Estimates, from a fitted model

Columns: ML-estimated band gap E_g [eV]; ML-estimated Debye temperature θ_D [kelvins]; ML-estimated linear thermal expansion coefficient [10⁻⁶ K⁻¹]
ClNdSe [P21/c] 2.4 246 15.4
Mn0.92Zn0.08Se1.88 1.5 253 14.6
Nd0.3Sm0.7N 1.2 410 8.9
chromium selenide bromide (CrSeBr) 1.3 213 18.2
Ca2N2Sr 2.4 381 13.9
CaNi2O3 2.7 515 12.2
As3Br14Pr9S15Si2 2.4 209 19.5
CdCu13Ge3Se16 0.9 243 9.6
Zn2MoTe0.08Se0.92O7 4.2 299 14.2
Cu0.801Ga4.386K0.2Se8.613 [P-42m] 1.6 232 10.7
AlBa2Se5Sm 2.5 218 13.4
Cs2LiYI5.9Br0.1 4.1 121 38.6
Cu1.94Ag0.06CdSnS4 [I-42m] 1.4 266 8.5
GaSSbSi2Te6 0.9 167 14.0
BBa2O6P 6.1 361 13.6
In5SnSb2.25As0.75Te 0.21 189 7.4